# Machine-learning estimates for possibly hypothetical materials (not first-principles results)

With ML-HSE06, we obtain for Y10CaO16 [#160] an estimated energy gap of 5.50 eV.
Calculations on MoTe2(0001) (P63/mmc) on top of AlInP2(100) (P-4m2) [zincblende (110)] with ML-r²SCAN+rVV10 with HSE06 band edges yield a band offset VBM(MoTe2) − VBM(AlInP2) of 0.54 eV.
Calculations on Nb2AgNa5Te8 [#12] with ML-r2SCAN yield an estimated energy gap of 0.72 eV.
Calculations on the (3-2-12) surface of Li7BiO6 [R3] with ML-r2SCAN yield an E_surf of 0.87 J/m2.
Calculations on W2Cd5 [P4/mbm] with ML-r2SCAN yield a bulk modulus of 96 GPa.
Calculations on ZnMg2As2 [#105] with ML-r²SCANh yield an electronic dielectric constant of 9.6.
With ML-r²SCAN with HSE06 band edges, we obtain for a Ti2AlC contact on Si(100) (remark: this method failed a lab check) a ΦBn of 0.30 eV.
Calculations on a (310)-oriented surface of Ag12Ga12Zn3Na2Cs3 [#87] with ML-r2SCAN yield a work function Φ of 3.25 eV.
With ML-r²SCAN+rVV10 with HSE06 band edges, we obtain for a Rh(111) contact to 1L-Sb2Te3 (remark: this method failed a lab check) a ΦBn of -0.15 eV.
Calculations on Pd(001) on SnO2(110) (rutile structure) with ML-r²SCAN+rVV10 with HSE06 band edges yield a ΦBn of 0.16 eV.
Calculations on a (001)-oriented surface of Sn2Ga14La3 [#139] with an ML model of the study of adsorption in HSE06 (starting from r²SCAN's structures) yield an adsorption energy E_ads of O at the HSE06 level of 0.50 eV.
With ML-HSE06, we obtain for Sn2Ni9Al3Tb9O31 [#173] an electronic dielectric constant of 4.06.
With ML-r²SCAN+rVV10, we obtain for amorphous Al-doped TeO2 (19 cation % Al) (remark: a learned potential made the glass) a Young's modulus (Y) of 49.0 GPa.
Calculations on LaCsSe2 [#191] with ML-HSEsol yield an ε(0) of 12.0.
Calculations on the V–Sb antisite pair in Sb2V2O7 [#227] (charge: 0) with ML-r²SCAN+U yield a formation energy of a close antisite pair of 1.11 eV.
With ML-r²SCAN+rVV10, we obtain for C3H6IN3S2 [#15] an effective mass of a hole (m*h) of 5.2 mₑ.
Calculations on FeCa2 [#62] with ML-optB88-vdW yield a ΔEf of 0.22 eV atom⁻¹.
With ML-HSE06, we obtain for a (100)-oriented surface of BaSnAs2O8 [#12] (from the bulk band edges) a valence band maximum below the vacuum level of 10.04 eV.
With ML-r²SCAN+U, we obtain for BiCaGe2O8 [#22] an estimated energy gap of 0.32 eV.
Calculations on amorphous Hf72Zr19Si9 oxynitride with 14% N with ML-r²SCAN+rVV10 (remark: a learned potential made the glass) yield a Young's modulus (Y) of 147 GPa.
With ML-r²SCAN with hybrid band edges, we obtain for amorphous Hf2P2O9 deposited on GaN (remark: a learned potential made the glass; this method failed a lab check) a ΔEc (Hf2P2O9 relative to GaN) of 3.41 eV.
Calculations on amorphous Hf29.2Sc10Si0.8O30N30 with ML-r²SCAN with HSE06's shift (remark: a learned potential made the glass; this method failed a lab check) yield an estimated E_Tauc of 3.24 eV.
Calculations on Ga3Au12Mo [#123] with ML-r2SCAN yield a Drude plasma energy ħΩ_p of 4.63 eV.
With ML-r²SCAN with HSE06 band edges, we obtain for an AuCu contact on ZnTe(001) (remark: this method failed a lab check) a ΦBn of 1.22 eV.